Values estimated by a neural network

[ML-r²SCAN] Sc6CdSb2 (P-62m): elastic modulus = 101 GPa
[ML-r²SCAN] orthorhombic Fe1 Ga6 Ni5 Pt3 (Immm): elastic modulus = 140 GPa